compound & space group & system & functional & remark & result \\
\hline
Li2SiN2 & I4/mmm & V_{N} & ML-DD-RSH-CAM & further charges may be stable & transition level above valence band (+1/0) 4.40 eV \\
YScAs2O8 & P1 & at 300 K & ML-r2SCAN & - & isotopically pure lattice thermal conductivity 4.4 W/(m K) \\
Bi2OS2(001) [P4/nmm]/BaZrN2(001) [P4/nmm] heterojunction & - & - & ML-r2SCAN+rVV10 with HSE06 band edges & - & valence offset (film less substrate) -0.87 eV \\
In0.125Al0.5625Ga0.3125As0.9375P0.0625/In0.125Al0.875P grown on GaAs0.75P0.25(001) & - & - & ML-HSE06 + spin-orbit coupling & this method failed a lab check & hole barrier from the first layer into the second 0.69 eV \\
SrNiP2O7(001) & P-1 & from the bulk band edges & ML-r2SCAN+U & - & ionization energy 7.31 eV \\
Ba4As2O(001) [I4/mmm]/SiO2(110) [I-42d] heterojunction & - & - & ML-r2SCAN+rVV10 with HSE06 band edges & - & valence offset (film less substrate) 5.57 eV \\
Mg2HfZr2CN4 & R3m & - & ML-r2SCAN & - & estimated band gap 0.35 eV \\
K2MnFe4C2O12 & R3 & - & ML-HSE06, on the structure from r2SCAN+U & - & electronic permittivity 3.78 \\
RbBO2 & Pnma & - & ML-r2SCAN+rVV10 & - & shear modulus 13.9 GPa \\
Sc2Zn3Ga & Cmmm & - & ML-r2SCAN & - & plasma frequency 4.32 eV \\
AuNbGa2Te2S2 & C2 & - & ML-r2SCAN+rVV10 & - & mean lattice thermal conductivity with one isotope of each element at 300 K by the Boltzmann equation in r2SCAN 1.70 W/(m K) \\
GeSiSe glass (atomic ratio Ge:Si:Se = 13:40:47) & - & - & ML-r2SCAN+rVV10 & a learned potential made the glass & formation energy -0.20 eV/atom \\
ZrZn2(11-20) & P63/mmc & - & ML-r2SCAN & - & work function 4.30 eV \\
P6/mmm ThIr5(10-10) on R-3m Y2C(0001) & - & - & ML-r2SCAN+rVV10 & this method failed a lab check & work of separation 4.16 J/m² \\
monolayer WSSe (Se side down) on Rh(100) & - & - & ML-r2SCAN+rVV10 with HSE06 band edges & this method failed a lab check & electron barrier 1.11 eV \\
Sn2Pd5Ga3 & P4/mmm & - & ML-r2SCAN+rVV10 & - & estimated band gap 0.00 eV \\